Estimates from a network trained on simulations.

We ran ML-r2SCAN on tetragonal Hf₅Ru₄In [P4/mmm, #123] and found that its E_f is -0.69 eV atom⁻¹.
We ran ML-r²SCAN+U on monoclinic K₁₂MgZnCo₆O₂₅ [C2/m, #12] and found that its E_f is -1.31 eV atom⁻¹.